Machine-learning estimates for possibly hypothetical materials.

Ag2AuPd2 (space group C2/m)
functional: ML-r2SCAN
volume-normalized absorption cross section of a small nanosphere in water (700–1350 nm): 5.50 μm²/μm³

Mg₂Ge₅In (space group Pbam)
functional: ML-r2SCAN
volume-normalized absorption cross section of a small nanosphere in water (700–1350 nm): 1.76 μm²/μm³

calcium gold silicide Ca₂Au₃Si (space group Fmmm)
functional: ML-r2SCAN
volume-normalized absorption cross section of a small nanosphere in water (700–1350 nm): 5.87 μm²/μm³

Hf-Zn-Ag-Pd compound Hf₂Zn₂Ag₄Pd (space group Cmce)
functional: ML-r2SCAN
volume-normalized absorption cross section of a small nanosphere in water (700–1350 nm): 4.92 μm²/μm³

ScZr2Pd9 (space group P4/mmm)
functional: ML-r2SCAN
volume-normalized absorption cross section of a small nanosphere in water (700–1350 nm): 1.51 μm²/μm³

La₂In₃NiPd₃Rh (space group Pmma)
functional: ML-r2SCAN
volume-normalized absorption cross section of a small nanosphere in water (700–1350 nm): 5.77 μm²/μm³

Ru-Ag-Sc compound RuAg₂Sc₅ (space group I4/mmm)
functional: ML-r2SCAN
volume-normalized absorption cross section of a small nanosphere in water (700–1350 nm): 6.77 μm²/μm³

Ba₉MgAl₃Pd₂Au₆ (space group C2/m)
functional: ML-r2SCAN
volume-normalized absorption cross section of a small nanosphere in water (700–1350 nm): 6.88 μm²/μm³

Ni-Sn-Pd-Ru compound Ni₉Sn₂Pd₄Ru₉ (space group P4̄2m)
functional: ML-r2SCAN
volume-normalized absorption cross section of a small nanosphere in water (700–1350 nm): 2.50 μm²/μm³

lanthanum ruthenium gallium silicide La₂Ru₄GaSi (space group P3̄m1)
functional: ML-r2SCAN
volume-normalized absorption cross section of a small nanosphere in water (700–1350 nm): 4.57 μm²/μm³

beryllium zinc silicide Be₂Zn₇Si (space group P4̄m2)
functional: ML-r2SCAN
volume-normalized absorption cross section of a small nanosphere in water (700–1350 nm): 2.09 μm²/μm³

lanthanum gold silicide La₂Au₃Si₆ (space group I4mm)
functional: ML-r2SCAN
volume-normalized absorption cross section of a small nanosphere in water (700–1350 nm): 4.81 μm²/μm³

palladium aluminum antimonide PdAlSb (space group P2₁/c)
functional: ML-r2SCAN
volume-normalized absorption cross section of a small nanosphere in water (700–1350 nm): 4.30 μm²/μm³

V-Cr-Co compound V₄CrCo (space group P4/mmm)
functional: ML-r2SCAN
volume-normalized absorption cross section of a small nanosphere in water (700–1350 nm): 3.69 μm²/μm³

Y-Au-Al compound Y₅Au₄Al (space group P4/mmm)
functional: ML-r2SCAN
volume-normalized absorption cross section of a small nanosphere in water (700–1350 nm): 7.03 μm²/μm³

Zr-Ga-Ta compound ZrGaTa (space group Pnma)
functional: ML-r2SCAN
volume-normalized absorption cross section of a small nanosphere in water (700–1350 nm): 5.11 μm²/μm³

Gd-Pt-Sn compound GdPt₂Sn (space group P6₃/mmc)
functional: ML-r2SCAN
volume-normalized absorption cross section of a small nanosphere in water (700–1350 nm): 6.60 μm²/μm³

InRh6GeAs3 (space group P-6m2)
functional: ML-r2SCAN
volume-normalized absorption cross section of a small nanosphere in water (700–1350 nm): 4.90 μm²/μm³

La3OCo (space group Pm-3m)
functional: ML-r2SCAN
volume-normalized absorption cross section of a small nanosphere in water (700–1350 nm): 5.15 μm²/μm³

BaAgRh (space group P4/nmm)
functional: ML-r2SCAN
volume-normalized absorption cross section of a small nanosphere in water (700–1350 nm): 5.34 μm²/μm³

lanthanum zinc aluminum oxide La₂ZnAlO₆ (space group R3̄)
functional: ML-r2SCAN
volume-normalized absorption cross section of a small nanosphere in water (700–1350 nm): 22.6 μm²/μm³

Cu-Ga-Sc compound Cu₆GaSc (space group P6̄m2)
functional: ML-r2SCAN
volume-normalized absorption cross section of a small nanosphere in water (700–1350 nm): 3.94 μm²/μm³

DyPtSi (space group Pnma)
functional: ML-r2SCAN
volume-normalized absorption cross section of a small nanosphere in water (700–1350 nm): 7.38 μm²/μm³

cobalt rhodium sulfide CoRh₂S₄ (space group C2/m)
functional: ML-r2SCAN+rVV10
volume-normalized absorption cross section of a small nanosphere in water (700–1350 nm): 3.99 μm²/μm³